According to ML-r2SCAN+rVV10 with HSE06 band edges, a Fm-3m Au(110) contact on R-3m BaNiF6(10-10) (remark: this method failed a lab check) has a ΦBn of 0.53 eV.

According to ML-r2SCAN+rVV10 with HSE06 band edges, Fm-3m Au(111) on R-3m KYS2(10-14) (remark: this method failed a lab check) has a ΦBn of 1.32 eV.

According to ML-r2SCAN+rVV10 with HSE06 band edges, an Im-3m Nb(110) contact on Fm-3m Li3Sb(111) (remark: this method failed a lab check) has a ΦBn of 0.23 eV.

According to ML-r2SCAN+rVV10 with HSE06 band edges, a Fd-3m ZrMo2(111) contact on Fd-3m ZnAl2O4(111) (remark: this method failed a lab check) has a ΦBn of 1.63 eV.

According to ML-r2SCAN+rVV10 with HSE06 band edges, a P-62m TaN(10-10) contact on C2/m MgMoO4(110) (remark: this method failed a lab check) has a ΦBn of 0.83 eV.

At the ML-r2SCAN+rVV10 with HSE06 band edges level, a Fm-3m TiN(100) contact on Pbca PdS2(001) (remark: this method failed a lab check) shows a ΦBn of 0.21 eV.

At the ML-r2SCAN+rVV10 with HSE06 band edges level, a Fm-3m Rh(100) contact on F-43m LiAlSi(110) (remark: this method failed a lab check) shows a ΦBn of 0.25 eV.

According to ML-r2SCAN+rVV10 with HSE06 band edges, a P6_3/mmc Ti2AlC(0001) contact on R-3m Ba3P2O8(01-15) (remark: this method failed a lab check) has a ΦBn of 1.67 eV.

According to ML-r2SCAN+rVV10 with HSE06 band edges, C2/m NbSb2(20-1) on P63/mmc MoTe2(0001) (remark: this method failed a lab check) has a ΦBn of 0.65 eV.

At the ML-r2SCAN+rVV10 with HSE06 band edges level, Cmcm BaPd(010) on P4/nmm SnO(001) (remark: this method failed a lab check) shows a ΦBn of -0.34 eV.

At the ML-r2SCAN+rVV10 with HSE06 band edges level, a Pm-3m Ti3AlN(100) contact on Fm-3m CaF2(111) (remark: this method failed a lab check) shows a ΦBn of 2.23 eV.

According to ML-r2SCAN+rVV10 with HSE06 band edges, I4/mcm Hf2Ge(211) on Pnnm InS(010) (remark: this method failed a lab check) has a ΦBn of 0.73 eV.